Estimated by a model fitted to DFT

Formula, Space group, System, Functional, Result
3C-SiC, F-43m, Bi on Si's site next to Lu on C's site, ML-HSE06, Eb for neutral defects (> 0 is attractive) 1.46 eV
corundum (Al2O3), -, O-site P complexed with the Mn interstitial (P_O–Mn_i), estimated HSE06, Eb for P_O^{2+} + Mn_i^{2+} -> (P_O-Mn_i)^{4+} (> 0 is attractive) 0.26 eV
GaN, -, Cu interstitial complexed with the Ni interstitial (Cu_i–Ni_i), ML-HSE06, Eb for Cu_i^{+} + Ni_i^{+} -> (Cu_i-Ni_i)^{2+} (> 0 is attractive) -0.18 eV
baddeleyite-type HfO2, -, Hf-site Ni complexed with O-site S (NiHf–SO), ML-HSE06, Eb for neutral defects (> 0 is attractive) 3.53 eV
monoclinic Ga2O3, -, Ga-site Be complexed with Ga-site P (BeGa–PGa), ML-HSE06, Eb for Be_Ga^{-} + P_Ga^{0} -> (Be_Ga-P_Ga)^{-} (> 0 is attractive) 0.22 eV
wurtzite AlN, P63mc, Se on N's site next to a vacancy of N, estimated HSE06, Eb for Se_N^{0} + v_N^{2-} -> (Se_N-v_N)^{2-} (> 0 is attractive) 1.98 eV
monoclinic ZrO2, P21/c, Na on Zr's site next to Si on O's site, estimated HSE06, Eb for Na_Zr^{3-} + Si_O^{-} -> (Na_Zr-Si_O)^{4-} (> 0 is attractive) -0.08 eV
ordered Hf0.5Zr0.5O2, Pc, "Hf-site Ca complexed with Hf-site Sc (CaHf–ScHf), long-range-ordered alloy", ML-predicted HSE06, Eb for Ca_Hf^{0} + Sc_Hf^{0} -> (Ca_Hf-Sc_Hf)^{0} (> 0 is attractive) 0.77 eV
bixbyite In2O3, Ia-3, In-site Mn complexed with O-site S (MnIn–SO), surrogate HSE06, Eb for Mn_In^{2+} + S_O^{4+} -> (Mn_In-S_O)^{6+} (> 0 is attractive) -0.33 eV
α-quartz SiO2, -, Si-site P complexed with the H interstitial (P_Si–H_i), estimated HSE06, Eb for P_Si^{-} + H_i^{-} -> (P_Si-H_i)^{2-} (> 0 is attractive) 0.09 eV
diamond cubic Si, Fd-3m, Sb on Si's site next to Se on Si's site, surrogate HSE06, Eb for Fermi energy at mid-gap (> 0 is attractive) 0.32 eV